A fitted model's guesses for known or invented materials (not simulated directly)

HfTiAl2ZnIr [P1] by ML-DFT-r2SCAN -> K_0 147 GPa
K2TaRuO6 [Fm-3m] by ML-DFT-r2SCAN -> K_0 193 GPa